Approximate values from a learned model for possibly hypothetical materials:

When the (021) surface of N7SrZr5 (space group Cmcm, No. 63) is calculated with ML-RPBE, the RPBE-calculated adsorption energy E_ads for OH is -1.78 eV.
When the (11-20) surface of B9IrOs3Ru2 (space group P-62m, No. 189) is calculated with ML-r2SCAN meta-GGA, the E_ads of H2O (r2SCAN) is -1.00 eV.
We ran ML-RPBE on the (110) surface of AlNi (space group Pm-3m) and found that its Ead of O using RPBE is -0.46 eV.
When the (010) surface of Mg2V2O7 (space group P21/c) is calculated with an ML model of the study of adsorption in HSE06+D4 (starting from r2SCAN's structures), the E_ads of OH (HSE06+D4) is 2.23 eV.
We ran an ML model of the study of adsorption in HSE06+D4 (starting from r2SCAN's structures) on the (111) surface of IrLu2Si5Sr (space group Fd-3m, No. 227) and found that its HSE06-D4 Ead of O is -2.20 eV.
We ran an ML model of the study of adsorption in HSE06 (starting from r2SCAN's structures) on the (010) surface of NaHf2RuO7 (space group Cmcm) and found that its H2O adsorption energy (HSE06) is -0.88 eV.
When the (001) surface of Al2Cd2S5 (space group C2, No. 5) is calculated with ML-RPBE, the Ead of H using RPBE is 1.36 eV.
When the (110) surface of AsLi (space group I41md, No. 109) is calculated with ML-RPBE, the Ead of C using RPBE is 4.04 eV.